# Learned estimates of DFT results for real and hypothetical materials (not calculations)

[ML-HSE06 + spin-orbit coupling] ZnxCd1−xSe (x = 0.3125)/InxGa1−xAs (x = 0.6875) heterostructure grown on In0.34Al0.66As(110) (remark: this method failed a lab check): valence-band edge of Zn0.3125Cd0.6875Se above that of In0.6875Ga0.3125As = -0.88 eV
[ML-DFT (r2SCAN)] amorphous Ni69Al17La14 oxide (remark: a learned potential made the glass): total dielectric constant (electronic + ionic) = 14.1
[ML-HSE06 + spin-orbit coupling] aluminum antimonide/gallium arsenide heterostructure grown on GaAs(110) (remark: this method failed a lab check): conduction-band edge of GaAs above that of AlSb = 0.23 eV
[ML-hybrid DFT (HSE06)] amorphous Se0.43Ge0.2Sb0.19S0.18 (remark: a learned potential made the glass): estimated energy gap excluding band tails = 2.27 eV